Output of a DFT surrogate for real and hypothetical materials (not calculations).

| Compound | Functional | Electron barrier [eV] |
|---|---|---|
| TiAl(101) bonded to NaCl(110) | ML-r²SCAN+rVV10 with HSE06 band edges | 1.69 |
| Rh(111) bonded to corundum-structured Ga2O3(01−12) | ML-r²SCAN+rVV10 with HSE06 band edges | 1.68 |